ML estimates for possibly hypothetical materials (not calculations).

Within ML-r2SCAN+rVV10, amorphous Si63Ca27B10 oxynitride with 75% N (remark: a learned potential made the glass) is found to have an average bond distance of 1.986 Å.